Nb(110)/YSi(111) interface; ML-r2SCAN+rVV10 (remark: this method failed a lab check); work of separation: 3.09 J/m²
CuPd(110)/ZrSi(210) interface; ML-r2SCAN+rVV10 (remark: this method failed a lab check); work of separation: 3.56 J/m²
Ca(111)/CaWO₄(001) interface; ML-r2SCAN+rVV10 (remark: this method failed a lab check); work of separation: 1.20 J/m²
In(101)/PtSi(011) interface; ML-r2SCAN+rVV10 (remark: this method failed a lab check); work of separation: 1.62 J/m²
CuAu(101) on ZrO2(−111) (baddeleyite structure); ML-r2SCAN+rVV10 (remark: this method failed a lab check); work of separation: 0.89 J/m²
Rh(111)/TaN-ended ε-TaN-type TaN(0001) interface; ML-r2SCAN+rVV10 (remark: this method failed a lab check); work of separation: 2.88 J/m²
Co(0001)/Bi₂O₃(010) interface; ML-r2SCAN+rVV10 (remark: this method failed a lab check); work of separation: 1.01 J/m²
Ir(111) on Sc2O3(110) (bixbyite structure); ML-r2SCAN+rVV10 (remark: this method failed a lab check); work of separation: 1.48 J/m²